None of the values below was calculated or measured; each is a machine-learned estimate of what the named method would yield. Some random noise has been added.

System: an interface holding manganese impurities at 6.4e14 cm⁻² between Sn(100) and SnO2(101) (rutile structure) (remark: not checked against measurements); functional: ML-predicted r2SCAN; relaxed separation energy per unit area: 1.0 J/m^2.
The work of adhesion (energy per area to part the interface into relaxed surfaces, leaving the impurity where the energy is lower) for an interface holding zirconium at an areal density of 11.9 nm^-2 between TiN(001) and TaN(110) (rock salt structure) (remark: this method has passed no lab check, and failed one on pairs that react), according to ML-predicted r2SCAN+rVV10, is 2.02 J/m^2.
In ML-predicted r2SCAN, the impurity-modified work of separation associated with the TiN(001)-on-Nb2O5(111) (B-type pentoxide structure) interface carrying a sheet density of 5.0e14 sulfur atoms per cm² (remark: not checked against measurements) is 0.3 J/m^2.
Question: For Sn(100) deposited over a sheet density of 1.9e14 fluorine atoms per cm² on Mo5Si3(101) (W5Si3 structure) (remark: this method has passed no lab check, and failed one on pairs that react), what is the relaxed separation energy per unit area in ML-predicted r2SCAN+rVV10? Answer: about 1.4 J/m^2.
Estimated relaxed adhesion energy (work per area to split the interface, minimized over which surface keeps the impurity) for Sb(0001) deposited over 0.86 ML of nitrogen on YB6(111) (calcium hexaboride structure) (remark: not checked against measurements) (ML-predicted r2SCAN): 0.0 J/m^2.
Entry for the CoAl(110)/Hf-terminated HfB2(0001) (aluminium diboride structure) stack with sulfur at a dose of 2.4e14 cm^-2 between the layers (remark: this method has passed no lab check, and failed one on pairs that react): ML-predicted r2SCAN+rVV10 relaxed work of adhesion = 2.85 J/m^2.
ML-predicted r2SCAN+rVV10 | LiNbO3(11-20) (lithium niobate structure) covered first with 1.17 ML of chlorine and then with In(101) (remark: this method failed a lab check: a work of adhesion's change between two substrates) | impurity-modified work of separation | about 0.64 J/m^2
With ML-predicted r2SCAN, the impurity-modified work of separation for Bi(0001) on NiSi2(110) (fluorite structure) with titanium at a dose of 8.2e14 cm^-2 where the two meet (remark: not checked against measurements) is 1.6 J/m^2.
The ML-predicted r2SCAN data give the relaxed work of separation (cost per unit area of detaching the film, with the impurity on the more favourable face) for an interface holding sulfur at a coverage of 0.38 ML between Au(111) and Ta-terminated Ta2N(0001) (ε-Fe2N structure) (remark: not checked against measurements) as 0.73 J/m^2.
